Estimated by a model fitted to DFT

| compound | space group | case | functional | result |
|---|---|---|---|---|
| ferroelectric orthorhombic hafnium(IV) oxide | - | Cu_i-V_Hf | ML-estimated HSE06 | binding energy (energy released on pairing) for (V_Hf-Cu_i)^3- formed from V_Hf^4- + Cu_i^1+ 2.78 eV |
| diamond cubic Si | Fd-3m | Pt on Si's site next to interstitial vanadium (V, which isn't a vacancy) | ML-estimated HSE06 | binding energy (energy released on pairing) for (Pt_Si-vanadium_i)^0 formed from Pt_Si^1- + vanadium_i^1+ 1.47 eV |
| MgO | Fm-3m | B on Mg's site next to interstitial vanadium (V, which isn't a vacancy) | surrogate HSE06 | binding energy (energy released on pairing) for neutral defects 3 eV |
| indium gallium zinc oxide | P2/m | Te_O-Sc_Ga, atomically ordered alloy | ML-estimated HSE06 | binding energy (energy released on pairing) for p-type limit, EF = Ev 0.42 eV |
| gallium monoarsenide | - | Zr_Ga-Nb_Ga | surrogate HSE06 | binding energy (energy released on pairing) for neutral defects 0.17 eV |
| h-boron nitride | P6_3/mmc | Si_B-Ga_N | ML-HSE06 | binding energy (energy released on pairing) for neutral defects 2.24 eV |
| cuprite (red copper oxide) | - | Ni_i-Nb_Cu | estimated HSE06 | binding energy (energy released on pairing) for (Nb_Cu-Ni_i)^2+ formed from Nb_Cu^2+ + Ni_i^0 0.08 eV |
| monoclinic ZrO2 | P21/c | C on O's site next to interstitial Co | ML-estimated HSE06 | binding energy (energy released on pairing) for (C_O-Co_i)^8+ formed from C_O^6+ + Co_i^2+ -1.79 eV |
| 4H-carborundum | - | Cl_i-As_Si | surrogate HSE06 | binding energy (energy released on pairing) for (As_Si-Cl_i)^2+ formed from As_Si^1+ + Cl_i^1+ -0.48 eV |
| hafnium zirconate | Pc | Se_O-Cd_Hf, atomically ordered alloy | surrogate HSE06 | binding energy (energy released on pairing) for (Cd_Hf-Se_O)^4- formed from Cd_Hf^2- + Se_O^2- 0.66 eV |
| beta-trisilicon tetranitride | - | In_Si-C_Si | ML-predicted HSE06 | binding energy (energy released on pairing) for n-type limit, EF = Ec -1.06 eV |
| rutile tin(IV) oxide | P4_2/mnm | Mo_Sn-Br_O | ML-estimated HSE06 | binding energy (energy released on pairing) for (Br_O-Mo_Sn)^2+ formed from Br_O^1+ + Mo_Sn^1+ -0.35 eV |